These calculated values have been blurred a little, so none is exact

{"compound": "polar orthorhombic HfO2", "system": "C_O substitution paired with a H atom at an interstitial site", "method": "approximate HSE06", "remark": "the host may rearrange around C_O–H_i(+7); C_O–H_i(+7) may not be converged; the host may rearrange around C_O(+6); C_O(+6) may not be converged", "binding energy (positive if they attract) (C_O(+6) + H_i(+1) → C_O–H_i(+7)) [eV]": -1.17}
{"compound": "4H-SiC", "space_group": "P63mc", "system": "oxygen interstitial beside an oxygen atom at an interstitial site", "method": "approximate HSE06", "binding energy (positive if they attract) (O_i(-2) + O_i(0) → O_i–O_i(-2)) [eV]": 1.63}
{"compound": "GeO2", "space_group": "P3121", "system": "S_i in the 0 charge state, α-quartz", "method": "approximate r2SCAN", "migration energy (along [0 0 1]) [eV]": 0.85}
{"compound": "AlN", "system": "Hf on the Al site paired with a Al vacancy [-2], wurtzite", "method": "approximate r2SCAN", "migration barrier (in all three dimensions) [eV]": 3.17}
{"compound": "hexagonal La2O3", "system": "complex of Ge substituting for La and a vacant La site", "method": "approximate HSE06", "remark": "some electrons of Ge_La–v_La(-6) may be the host's own; Ge_La–v_La(-6) may not be converged; Ge_La–v_La can rearrange into a lower defect; the host may rearrange around Ge_La–v_La(-6)", "association energy for Ge_La(-3) + v_La(-3) → Ge_La–v_La(-6) [eV]": -0.76}
{"compound": "hafnon, HfSiO4", "system": "Y in place of one Hf atom beside a N_O substitution", "method": "approximate HSE06", "charge-neutral pair binding energy [eV]": 1.73}
{"compound": "GaN", "space_group": "P63mc", "system": "Mg_Ga bound to a nearest-neighbour Ga vacancy in charge state -4, wurtzite", "method": "approximate HSE06", "remark": "The guest and the vacancy have formal charges of one sign, so they may repel, and be kept together only by the definition", "migration barrier (within the (0 0 1) plane) [eV]": 2.67}
{"compound": "silicon", "system": "first-neighbour pair formed by Pt on the Si sublattice and the Ge-on-Si substitution", "method": "approximate HSE06", "fixed-charge binding energy (q = +1) [eV]": -0.46}